1. Hf$_{10}$Bi$_{2}$P$_{5}$Pd$_{3}$ (space group No. 62): ML-r2SCAN E$_{form}$ -1.0 eV/atom
2. Mg$_{5}$Zr$_{2}$Al$_{2}$In$_{3}$Si$_{3}$N$_{15}$ (space group No. 143): ML-r2SCAN+rVV10 E$_{form}$ -1.2 eV/atom
3. Ca$_{3}$Ag$_{4}$Sn$_{4}$ (space group No. 71): ML-r2SCAN E$_{form}$ -0.4 eV/atom
4. Ag$_{3}$Te$_{14}$Pd$_{2}$Rh$_{3}$ (space group No. 2): ML-r2SCAN+rVV10 E$_{form}$ -0.3 eV/atom